Estimated by a model fitted to DFT

Crystal	Symmetry	Case	Theory	Result
monoclinic HfO2	P21/c	Ba substituting for Hf directly beside O substituting for Hf	ML-predicted HSE06	energy gain upon Ba_Hf(0) + O_Hf(0) → Ba_Hf–O_Hf(0) 2.25 eV
wurtzite AlN	P63mc	single Cl atom replacing N and one C atom in place of a host Al atom side by side	estimated HSE06	binding energy (positive if they attract) (C_Al(-1) + Cl_N(+2) → C_Al–Cl_N(+1)) 3.31 eV
bixbyite In2O3	Ia-3	Mn occupying one In site adjacent to a single Be atom replacing In	estimated HSE06	binding energy at E_F = the host's own trapped hole's level -0.1 eV
α-Al2O3	-	I on O's site next to a vacancy of Al	estimated HSE06	binding energy with the Fermi level at the conduction band's bottom 1.86 eV
β-Ga2O3	-	Y on Ga's site next to interstitial H	estimated HSE06	neutral-state association energy 0.13 eV
monoclinic ZrO2	P21/c	complex of sodium on the zirconium site and rhenium substituting for zirconium	ML-estimated HSE06	charge-conserving binding energy for Na_Zr(-3) + Re_Zr(+2) → Na_Zr–Re_Zr(-1) 1.52 eV
wurtzite ZnO	-	Nb_Zn-V_Zn pair	ML-predicted HSE06	binding energy (positive if they attract) (Fermi level at mid-gap) 3.26 eV
diamond	-	N_C-Zr_C complex	ML-predicted HSE06	binding energy with the Fermi level at the conduction band's bottom 2.65 eV
cubic GaAs	-	As_Ga-Ca_Ga pair	ML-estimated HSE06	neutral complex dissociation energy 1.25 eV
α-quartz SiO2	-	As_Si substitution paired with interstitial potassium	estimated HSE06	binding energy (positive if they attract) (As_Si(-1) + K_i(-1) → As_Si–K_i(-2)) 0.68 eV
germanium	-	C replacing a Ge atom paired with Sb at a Ge site	ML-predicted HSE06	binding energy in the neutral charge state 0.06 eV
rutile GeO2	P42/mnm	nearest-neighbour configuration of one Sb atom in place of a host Ge atom and one Na atom in place of a host Ge atom	surrogate HSE06	pair binding energy for a Fermi level at the valence band's top -0.01 eV
silicon	-	one Ge atom in place of a host Si atom next to O at a site normally held by Si	ML-estimated HSE06	complex binding energy, Ge_Si(0) + O_Si(+1) → Ge_Si–O_Si(+1) 0.34 eV
zinc-blende InP	F-43m	C_i interstitial beside Zr on the In site	estimated HSE06	pair binding energy at total charge 0 0.82 eV
hexagonal La2O3	-	Ge on La's site next to N on O's site	surrogate HSE06	binding energy with pair and constituents neutral 2.66 eV
anatase TiO2	-	complex of P substituting for Ti and interstitial H	ML-estimated HSE06	energy gain upon P_Ti(+1) + H_i(+1) → P_Ti–H_i(+2) 0.23 eV
tetragonal SrTiO3	I4/mcm	Be at a Sr site beside Al substituting for Ti	ML-HSE06	energy gain upon Al_Ti(+1) + Be_Sr(+1) → Al_Ti–Be_Sr(+2) 0.37 eV
4H-SiC	-	complex of Bi on the Si site and the Si vacancy	ML-HSE06	binding energy, neutral complex from neutral partners 2.5 eV
2H-tungsten diselenide	P6$_{3}$/mmc	pair made of an O interstitial and a vanadium interstitial	estimated HSE06 hybrid DFT	binding energy (positive if they attract) (O_i(-2) + vanadium_i(+1) → O_i–vanadium_i(-1)) 1.26 eV
zinc-blende GaP	-	Sn_Ga substitutional defect and one Cd atom in place of a host Ga atom on neighbouring sites	estimated HSE06	neutral complex dissociation energy 2.58 eV
Hf0.5Zr0.5O2 in hafnia's polar orthorhombic form, with Hf and Zr in alternate (001) planes	-	Al on Hf's site next to Ti on Zr's site	estimated HSE06	binding energy (positive if they attract) (between neutral defects) 0.18 eV
wurtzite GaN	-	nearest-neighbour configuration of a single F interstitial and Re at a site normally held by Ga	ML-HSE06	binding energy evaluated at the valence band's top 0.11 eV
rock-salt MgO	-	V_O defect directly beside substitutional Zn on the Mg site	ML-HSE06	binding energy for Zn_Mg(0) + v_O(+1) → Zn_Mg–v_O(+1) 0.43 eV
beta-Si3N4	-	K on Si's site next to Nb on Si's site	surrogate HSE06	binding energy (Fermi level at the valence band's top) 0.36 eV